Properties predicted by machine learning for possibly hypothetical materials.

compound & functional & remark & work of separation [J/m^2] \\
\hline
In (101)/B$_{2}$O$_{3}$ (01−11) (trigonal boria type) interface & ML-r2SCAN+rVV10 & this method failed a lab check & 0.22 \\